a (010)-oriented orthorhombic La4CoBiSb surface (No. 63) was studied in ML-r2SCAN, where its surface energy equals 0.60 J/m2.

hexagonal Sc3Zr3CoIn2 (No. 189) was studied in ML-PBEsol, where its bulk modulus equals 89 GPa.

a (131)-oriented triclinic C17H19MnO2 surface (No. 2) was studied in ML-r2SCAN+rVV10, where its surface energy equals 0.12 J/m2.

C on N's site in Mg2PN3 (Cmc21) (in the growth that favours it most) was studied in ML-r2SCAN with HSE06 band edges (remark: further charges may be stable), where its formation energy with Fermi level in mid gap equals 1.23 eV.

Within ML-r2SCAN with HSE06 band edges, Sc5Sn3 on GaAs(001) (remark: this method failed a lab check) is found to have an electron barrier of 0.39 eV.

The (100) surface of YB3O6 (Pbcn) (from the bulk band edges) was studied in ML-r2SCAN+rVV10, where its ionization potential equals 7.34 eV.

orthorhombic K3RuH7 (No. 42) was studied in ML-r2SCAN, where its hole mass equals 30.9 m_e.

Within ML-r2SCAN, trigonal CaCoGe (No. 156) is found to have a predicted band gap of 0.00 eV.

LiI(110)/SrZrN2(10-14) was studied in ML-r2SCAN+rVV10 with HSE06 band edges, where its valence offset (film less substrate) equals -1.49 eV.

monoclinic PdAgAu (No. 5) was studied in ML-r2SCAN, where its bulk modulus equals 145 GPa.

Within ML-r2SCAN+rVV10, amorphous Hf75Nb17Zr8 oxide (remark: a learned potential made the glass) is found to have a Young's modulus of 138 GPa.

CuZn(110) deposited on Mg2SiO4(100) (olivine type) was studied in ML-r2SCAN+rVV10 with HSE06 band edges, where its electron barrier equals 3.43 eV.